Output of a DFT surrogate for possibly hypothetical materials (not simulated directly).

GaN channel with an a-V0.8Ta0.2O2.5 dielectric by ML-r2SCAN with hybrid band edges (remark: a learned potential made the glass; this method failed a lab check) => electron barrier 0.66 eV
Bi31MnO32Se16 in P4mm, #99, (102) slab by ML-r²SCAN => surface energy 0.50 J/m2
Li2Ge2S5 in Imm2, #44 by ML-r2SCAN+rVV10 (remark: without LO-TO splitting) => highest zone-center phonon 490 cm-1
C6H10N8O8Zn3 in P21/c by ML-HSE => estimated band gap 6.24 eV
strontium orthotellurate (Sr3TeO6) in R-3, #148 by ML-r²SCAN => estimated band gap 3.70 eV
glassy phosphorus-tellurium-selenium (22 at.% P, 36 at.% Te and 42 at.% Se) by ML-r2SCAN+rVV10 (remark: a learned potential made the glass) => Young's modulus 16.4 GPa
Co2SnO5 in Cmcm, (010) surface by an ML model of the study of adsorption in HSE06+D4 (starting from r2SCAN's structures) => adsorption energy of CO by HSE06+D4 -0.79 eV
(ClO2)GeF5 in C2221, #20, neutral Cl vacancy, under chlorine-rich conditions by ML-r2SCAN+rVV10 => formation energy 3.49 eV
glassy (Ge0.79Ti0.21)O2 by ML-r2SCAN with HSE06's shift (remark: a learned potential made the glass; this method failed a lab check) => estimated Tauc gap 4.90 eV
Mg3WN4 in Pmn21, #31, substitutional O on the N site by ML-HSE (remark: further charges may be stable) => transition level above valence band (0/-1) 4.10 eV
P4/nmm BiOF(001) on C2/m Ga2O3(100) by ML-r2SCAN+rVV10 with HSE06 band edges => valence offset (film less substrate) -0.18 eV
I-42d AgInSe2(110)/F-43m BN(100) interface, coincidence cell 2 by ML-r2SCAN+rVV10 (remark: this method failed a lab check) => work of separation 0.98 J/m²
ONiH in Cmcm, #63 by ML-r2SCAN+rVV10 => electron effective mass 1.21 m_e
Be5HgTeSe5 in P63mc, #186 by ML-r2SCAN+rVV10 => estimated band gap 2.03 eV
UCoGa in P-62m, #189, (11-21) slab by ML-RPBE => adsorption energy of H by RPBE -0.52 eV
orthorhombic perovskite yttrium scandate, substitutional Mg on the Y site, in the growth limit that most favours this defect by ML-r2SCAN with HSE06 band edges (remark: further charges may be stable) => formation energy with Fermi level in mid gap -0.21 eV
film of Cu(001) on TiO2(101) (rutile type) by ML-r2SCAN+rVV10 with HSE06 band edges => electron barrier 0.42 eV
Sr2DyNbO6 in P21/c, #14, H interstitial defect, in the growth limit that most favours this defect by ML-r2SCAN with HSE06 band edges (remark: further charges may be stable) => formation energy with Fermi level in mid gap 0.43 eV
Sb2XeF16 in P-1, Te on Sb's site, in the growth that favours it most by ML-r2SCAN+rVV10 with HSE06 band edges (remark: further charges may be stable) => formation energy with Fermi level in mid gap 0.28 eV
zinc telluride (ZnTe) in P63mc, #186, Zn interstitial migration, ion charge: 2, path: the easiest by ML-r2SCAN on a learned potential's paths => migration barrier 0.33 eV
non-crystalline niobium-cobalt-tungsten-boron (57 at.% Nb, 17 at.% Co, 10 at.% W and 16 at.% B) by ML-r²SCAN (remark: a learned potential made the glass) => formation energy 0.00 eV/atom
glassy Al20.9Ta11.5Hf2.4O65.1 by ML-r2SCAN+rVV10 (remark: a learned potential made the glass) => density 5.72 g/cm³
Mg5Ga2/ZnO(10-10) metal-semiconductor junction by ML-r²SCAN => interface energy -2.95 J/m²
Fm-3m NaBr(100)/P63mc CdSe(11-20) interface by ML-r2SCAN+rVV10 (remark: this method failed a lab check) => work of separation 0.27 J/m²